Neural-network predictions (not first-principles results).

nitrogen in iridium at 600 K was studied in ML-r2SCAN, where its ΔG_seg at grain boundaries equals -1.2 eV.